Machine-learning estimates for known or invented materials

NdNi4B (Imma)
functional: ML-DFT (r2SCAN)
D_calc: 8.45 g/cm3

Ca8Tl6Ni4O9 (P-3m1)
functional: ML-DFT (r2SCAN)
D_calc: 7.02 g/cm3

RbTlCrGeBr6 (F-43m)
functional: ML-r2SCAN+rVV10
D_calc: 4.92 g/cm3

Cu2ZrTe3 (C2/m)
functional: ML-DFT (r2SCAN)
D_calc: 6.52 g/cm3

VNi15Ge4 (P4/mmm)
functional: ML-DFT (r2SCAN)
D_calc: 9.2 g/cm3

Ba9In4Tc (I4/m)
functional: ML-DFT (r2SCAN)
D_calc: 4.88 g/cm3

Sc2Cu3ZnGe4 (P-4m2)
functional: ML-DFT (r2SCAN)
D_calc: 6.63 g/cm3

cesium selenide (Cs2Se) (I4/mcm)
functional: ML-r2SCAN+rVV10
D_calc: 4.20 g/cm3